Surrogate-model predictions

| Crystal | Theory | Remark | Work of separation [J/m²] |
|---|---|---|---|
| Er (0001)/CuAl2 (110) interface | estimated r2SCAN+rVV10 | - | 2.94 |
| P4/mmm FePt(001) on C2/m AlWO4(20-1) | estimated r2SCAN+rVV10 | this method failed a lab check: work of separation | 1.35 |
| Ti2InN (0001)/wurtzite CuI (10-10) interface | estimated r2SCAN+rVV10 | this method failed a lab check: work of separation | 2.15 |
| LaPd3 (111)/Ni3Se2 (01-12) interface | estimated r2SCAN+rVV10 | - | 1.38 |
| SrPd5 (11-21)/Cr3C (010) interface | estimated r2SCAN+rVV10 | - | 4.46 |
| CoGa (111)/SrPd5 (0001) interface | estimated r2SCAN+rVV10 | - | 3.84 |
| MgCl2 (0001)/Li2PdO2 (001) interface | estimated r2SCAN+rVV10 | - | 0.17 |
| ScTe (10-13)/Pt (100) interface | estimated r2SCAN+rVV10 | - | 4.15 |
| Pt(001) on Sr-ended SrVO3(001) (cubic perovskite structure) | estimated r2SCAN+rVV10 | this method has passed no lab check, and failed one on pairs that react | 1.64 |
| Fm-3m LiBr(110) on P4/nmm LiOH(001) | estimated r2SCAN+rVV10 | - | 0.2 |
| hexagonal NbN (10-10)/SnF3 (100) interface | estimated r2SCAN+rVV10 | this method failed a lab check: work of separation | 0.81 |
| CoAl (100)/TlInS2 (0001) interface | estimated r2SCAN+rVV10 | this method failed a lab check: work of separation | 1.14 |
| Re(0001) on MoN(10−11) (δ-MoN structure) | estimated r2SCAN+rVV10 | this method has passed no lab check, and failed one on pairs that react | 4.7 |
| Hf (0001)–NiGe (011) (MnP type) interface | estimated r2SCAN+rVV10 | this method has passed no lab check, and failed one on pairs that react | 3.85 |
| I4/mmm Ba2PbO4(110) on P-3m1 MgI2(0001) | estimated r2SCAN+rVV10 | - | 0.26 |
| CuS2 (100)/MgRh2O4 (100) interface | estimated r2SCAN+rVV10 | this method failed a lab check: work of separation | 2.02 |
| Mo2C (101)/Gd2BiO2 (101) interface | estimated r2SCAN+rVV10 | - | 2.42 |
| TbZn (110)/hexagonal CdSe (11-20) interface | estimated r2SCAN+rVV10 | this method failed a lab check: work of separation | 1.47 |
| Pd3S (111)/Ta2AlC (0001) interface | estimated r2SCAN+rVV10 | - | 4.56 |
| ZrIr3 (100)/MoP2 (010) interface | estimated r2SCAN+rVV10 | - | 3.82 |
| P63/mmc Ta2GaC(0001) on Fm-3m Li3Sb(111) | estimated r2SCAN+rVV10 | this method failed a lab check: work of separation | 1.73 |
| HfN (100)/Ba2SnO4 (001) interface | estimated r2SCAN+rVV10 | this method failed a lab check: work of separation | 1.01 |
| Na (111)/PrMg2 (111) interface | estimated r2SCAN+rVV10 | - | 0.93 |
| Cmmm Nb5B6(010) on Fm-3m CaF2(110) | estimated r2SCAN+rVV10 | this method failed a lab check: work of separation | 0.96 |